Estimates, from a fitted model

For each compound: ML-estimated P-wave velocity [km/s]; ML-estimated modulus of rigidity [gigapascals]; ML-estimated characteristic Debye temperature [kelvins]; ML-estimated thermal conductivity [W m⁻¹ K⁻¹]; ML-estimated energy of formation [eV/atom]
Hg2AgSb (Fm-3m, cubic) | 2.54, 11.6, 112, 16.0, -0.01
CeCr2 | 4.01, 26.7, 232, 9.0, 0.06
SmMnTl2PO4 | 3.82, 29.4, 232, 1.47, -2.13
Zn0.75Sn0.25TiNi2Sb2 | 4.87, 52, 328, 3.08, -0.49
Be2SiTe4 (R-3, rhombohedral) | 3.70, 22.5, 234, 4.39, -0.36
W3Br3N5 | 3.32, 23.4, 201, 5.5, -0.33
Cu2.89Ag0.11SbSe4 | 3.92, 21.8, 235, 2.18, -0.22
Sb4Zn3Ru3 | 4.73, 57, 298, 11.4, -0.25
Co18Sn2Pt17 | 4.60, 83, 311, 47.4, -0.15
LuCo0.07Ni0.93Sb (F-43m, cubic) | 4.47, 62, 313, 3.29, -0.89
KTlTe | 2.30, 8.4, 122, 0.62, -0.69
SrGa | 3.63, 18.7, 232, 11.3, -0.45
Cs4Sr3Br10 | 2.64, 7.8, 137, 0.68, -2.33
Mn2CuC (P63/mmc) | 5.8, 72, 421, 13.7, -0.02
Fe3O | 5.5, 45.0, 329, 9.9, -0.54
Ca3.85La0.15Bi3 | 3.29, 19.7, 178, 0.76, -0.96